Wherever a method is named below, the value is a machine-learned estimate of what it would give, not a calculation or measurement. Some random noise has been added.

Result for an overlayer of CuAu(101) on Nb2C(01-11) with 0.50 ML of Ti at the buried interface (remark: this method has passed no lab check, and failed one on pairs that react), ML-estimated r²SCAN+rVV10 level, relaxed adhesion energy (work per area to split the interface, minimized over which surface keeps the impurity): 3.78 J/m2.
The ML-estimated r²SCAN functional places the impurity-modified work of separation for the Os(0001)/tetragonal zirconia-type HfO2(101) interface with 8.9 Al atoms per square nanometre (remark: not checked against measurements) at about 1.51 J/m2.
The short answer is that the ML-estimated r²SCAN impurity-modified work of separation for the Ru(0001)-on-LiAlO2(100) interface carrying 0.87 ML of Si (remark: not checked against measurements) is about 0.3 J/m2.
For a system consisting of the interface between Ag(111) and VSi2(11-21) containing 5.7e14 Cl atoms per square centimetre (remark: this method has passed no lab check, and failed one on pairs that react), the ML-estimated r²SCAN+rVV10 work of separation (relaxed separated slabs minus the joined interface, per unit area, with the impurity on its preferred side) is 0.7 J/m2.
Using ML-estimated r²SCAN+rVV10, we find that the work of separation (relaxed, with the impurity staying on whichever surface gives the lower energy) for the Pt(111)/Al2SiO5(001) boundary decorated with B at 12.3 atoms per nm² (remark: this method failed a lab check: a work of adhesion's change between two substrates) is 1.64 J/m2.
The ML-estimated r²SCAN functional places the separation energy per unit area (after relaxation, impurity kept on the side that minimizes the energy) for Bi(0001) on OsB2(110) with Si impurities at 3.0e14 cm⁻² trapped beneath the film (remark: not checked against measurements) at about 0.63 J/m2.
Applied to Ga(010) on Y2O3(110) with 0.38 ML of N where the two meet (remark: this method failed a lab check: a work of adhesion's change between two substrates), ML-estimated r²SCAN+rVV10 gives the interfacial work of separation (both surfaces relaxed, impurity retained by the one that binds it more strongly) as 1.56 J/m2.
The entry for Cu3Au(111) on VB(101) with B at 7.4 atoms per nm² trapped beneath the film (remark: not checked against measurements) records the ML-estimated r²SCAN work of separation as about 2.81 J/m2.
The ML-estimated r²SCAN result for the work of separation (relaxed, with the impurity staying on whichever surface gives the lower energy) of the TiAl(101)-on-TaN-terminated Ta2N(11-21) interface carrying Cr impurities at 7.8e14 cm⁻² (remark: not checked against measurements) is 3.87 J/m2.
At the ML-estimated r²SCAN+rVV10 level, the work of separation for the CuPd(110)/Mo2N(001) stack with 11.1 atoms/nm² of Al between the layers (remark: this method has passed no lab check, and failed one on pairs that react) is 3.81 J/m2.
Using ML-estimated r²SCAN+rVV10, we find that the impurity-modified work of separation for Ce(001) on Ta2C(01-11) with 3.8 atoms/nm² of F between them (remark: this method has passed no lab check, and failed one on pairs that react) is about 3.01 J/m2.
